Calculated results with some random noise added

Task: estimate the approximate HSE result for a defect pair of La at the Hf position and Sr at the Hf position in monoclinic hafnium oxide (remark: the host may rearrange around La_Hf–Sr_Hf(0); the host may rearrange around La_Hf–Sr_Hf(-1)).
Answer: E_c − ε(0/-1) 4.57 eV

Q: What does approximate HSE give for an O-site vacancy in θ-alumina?
A: The ε(0/-1) − E_v is 6.03 eV.

Task: estimate the approximate HSE result for N on C's site next to O on C's site in 4H-SiC (P63mc).
Answer: ε(+3/+2) − E_v 1.71 eV

Q: What does approximate HSE give for a defect pair of Li at the Ga position and Mn at the Ga position in α-gallium nitride?
A: The ε(-1/-2) − E_v is 1.32 eV.

Q: What does approximate HSE give for a defect pair of Ga at the Si position and Hf at the Si position in quartz (silica) (P3_221) (remark: Ga_Si–Hf_Si(0) has rearranged away from the named sites)?
A: The binding energy of the complex for neutral defects (positive if bound) is 0.01 eV.